Estimated by a model fitted to DFT

surrogate r²SCAN+rVV10 run on Pm-3m YAg(100)/Fm-3m SrPo(100) interface (remark: this method failed a lab check: work of separation) finished: work of interfacial separation = 0.95 J m⁻²
surrogate r²SCAN+rVV10 run on R-3m RbTbSe2(10-11)/P4/mmm K2PdCl4(111) interface finished: work of interfacial separation = 0.6 J m⁻²
surrogate r²SCAN+rVV10 run on Fm-3m Mg2Sn(111)/I4/mcm CsN3(110) interface finished: work of interfacial separation = 0.26 J m⁻²
surrogate r²SCAN+rVV10 run on P-6m2 NbN(10-12)/I4/mcm Hf2Si(211) interface finished: work of interfacial separation = 4.08 J m⁻²
surrogate r²SCAN+rVV10 run on Fm-3m Cu(111)/Pm-3m MgAu(110) interface finished: work of interfacial separation = 2.54 J m⁻²
surrogate r²SCAN+rVV10 run on Ga(010)/LiYF4(112) (remark: this method failed a lab check: a work of adhesion's change between two substrates) finished: work of separation (WoS) = 0.3 J m⁻²
surrogate r²SCAN+rVV10 run on Fm-3m CeO2(111)/Fd-3m Y2Ti2O7(110) interface finished: work of interfacial separation = 0.92 J m⁻²
surrogate r²SCAN+rVV10 run on Fd-3m PrPt2(100)/P6_3/mmc TaS2(0001) interface finished: work of interfacial separation = 1.97 J m⁻²
surrogate r²SCAN+rVV10 run on Ibam V6Si5(011)/P6_3/mmc Ti2GaC(10-10) interface finished: work of interfacial separation = 2.58 J m⁻²
surrogate r²SCAN+rVV10 run on Pm-3m Cu3Au(111) on I4/mmm Pa(101) finished: work of interfacial separation = 3.43 J m⁻²
surrogate r²SCAN+rVV10 run on Im-3m Nb(110) on Pnma Sb2Se3(101) (remark: this method failed a lab check: work of separation) finished: work of interfacial separation = 2.93 J m⁻²
surrogate r²SCAN+rVV10 run on P6_3/mmc Ti2InN(0001)/Cc Cu2SiS3(010) interface (remark: this method failed a lab check: work of separation) finished: work of interfacial separation = 3.5 J m⁻²
surrogate r²SCAN+rVV10 run on P2_1/c MoO2(10-1)/Cmcm SrSn(010) interface finished: work of interfacial separation = 1.46 J m⁻²
surrogate r²SCAN+rVV10 run on Im-3m Na(100)/Fm-3m Ca(100) interface finished: work of interfacial separation = 0.57 J m⁻²
surrogate r²SCAN+rVV10 run on Pm-3m TaIr3(110)/P4/nmm SnO(001) interface (remark: this method failed a lab check: work of separation) finished: work of interfacial separation = 2.19 J m⁻²
surrogate r²SCAN+rVV10 run on I4/mcm W2B(101)/Pnma IrGe(001) interface finished: work of interfacial separation = 4.25 J m⁻²
surrogate r²SCAN+rVV10 run on Pb(111)/Si-terminated V3Si(111) (remark: this method has passed no lab check, and failed one on pairs that react) finished: work of separation (WoS) = 1.91 J m⁻²
surrogate r²SCAN+rVV10 run on Immm V3B4(001) on Fm-3m VN(100) finished: work of interfacial separation = 5.99 J m⁻²
surrogate r²SCAN+rVV10 run on Ca(111)/rock salt-type TaN(001) (remark: this method has passed no lab check, and failed one on pairs that react) finished: work of separation (WoS) = 1.53 J m⁻²
surrogate r²SCAN+rVV10 run on Fm-3m PrH2(110)/P-3m1 MgBr2(0001) interface (remark: this method failed a lab check: work of separation) finished: work of interfacial separation = 0.32 J m⁻²
surrogate r²SCAN+rVV10 run on P2_1/m ZrTe3(001)/Cmcm LaRh(010) interface finished: work of interfacial separation = 1.55 J m⁻²
surrogate r²SCAN+rVV10 run on Pm-3n Nb3Sn(110)/R-3m SrSn2As2(0001) interface finished: work of interfacial separation = 2.45 J m⁻²
surrogate r²SCAN+rVV10 run on P-6m2 MoC(10-11)/I4/mcm Ir3Si(110) interface finished: work of interfacial separation = 5.25 J m⁻²
surrogate r²SCAN+rVV10 run on R-3c NdAlO3(10-14)/Ia-3 Dy2O3(110) interface finished: work of interfacial separation = 2.04 J m⁻²
surrogate r²SCAN+rVV10 run on I-4 Cu2ZnSnS4(100) on R-3c NdAlO3(01-12) finished: work of interfacial separation = 1.1 J m⁻²
surrogate r²SCAN+rVV10 run on Fm-3m LaMg3(111)/Fm-3m Co2MnSi(111) interface finished: work of interfacial separation = 3.23 J m⁻²
surrogate r²SCAN+rVV10 run on Fd-3m PrMg2(110) on R-3m CuGaO2(01-12) (remark: this method failed a lab check: work of separation) finished: work of interfacial separation = 2 J m⁻²
surrogate r²SCAN+rVV10 run on Fm-3m ZrB12(110)/C2/c Cu6Sn5(001) interface finished: work of interfacial separation = 2.5 J m⁻²
surrogate r²SCAN+rVV10 run on R-3 ZnSnF6(01-12) on Cmcm InPO4(011) finished: work of interfacial separation = 0.99 J m⁻²
surrogate r²SCAN+rVV10 run on P4/nmm InBi(001) on Pm-3m YbIn(110) finished: work of interfacial separation = 1.04 J m⁻²
surrogate r²SCAN+rVV10 run on Pnnm FeAs2(101) on I4/mmm Ba2SnO4(001) finished: work of interfacial separation = 0.74 J m⁻²
surrogate r²SCAN+rVV10 run on Fm-3m Ag(100)/Pm-3m YPt3(111) interface finished: work of interfacial separation = 2.57 J m⁻²